Surrogate-model predictions

Crystal, Symmetry, System, Method, Remark, Result
AlN, P63mc, "migration of interstitial Sb, wurtzite, charge +5", ML-HSE06, -, long-range migration barrier 3.21 eV
bixbyite In2O3, Ia-3, Sr_In-O_i pair, ML-HSE06, -, binding energy (positive if they attract) (Sr_In(-1) + O_i(0) → Sr_In–O_i(-1)) 0.43 eV
Y3Al5O12, -, "Cu(i)(0), garnet", estimated r2SCAN, -, migration barrier 0.27 eV
monoclinic HfO2, -, In on the Hf sublattice as a nearest neighbour of a single Y atom replacing Hf, ML-HSE06, -, association energy for In_Hf(0) + Y_Hf(0) → In_Hf–Y_Hf(0) 1.06 eV
zinc-blende GaAs, -, fluorine in place of one arsenic atom next to interstitial carbon, ML-estimated HSE06, shallow levels aren't counted, E(0/-1) − E_VBM 1.21 eV
InP, -, "Ba_In–V_In complex, q = -4, zinc-blende", surrogate HSE06, -, migration barrier 2.22 eV
diamond, -, B on C's site next to Ba on C's site, ML-predicted HSE06, -, binding energy of the pair in charge state +1 3.2 eV
α-Al2O3, R-3c, Si on Al's site next to interstitial Na, estimated HSE06, -, Fermi-level-dependent binding energy at mid-gap -0.34 eV
diamond cubic Si, Fd-3m, Li_i interstitial next to a Si atom at an interstitial site, estimated HSE06, -, binding energy (positive if they attract) (Fermi level at mid-gap) 0.48 eV
Ge-I, -, S_Ge-N_i pair, ML-HSE06, -, energy released by the reaction S_Ge(0) + N_i(0) → S_Ge–N_i(0) 1.42 eV
"Hf0.5Zr0.5O2 in hafnia's polar orthorhombic form, with Hf and Zr in alternate (001) planes", -, Y on Zr's site next to a vacancy of Hf, ML-predicted HSE06, -, pair binding energy at total charge 0 0.95 eV
zircon-type HfSiO4, -, In on Hf's site next to La on Hf's site, estimated HSE06, shallow levels aren't counted, transition level above valence band (0/-1) 0.67 eV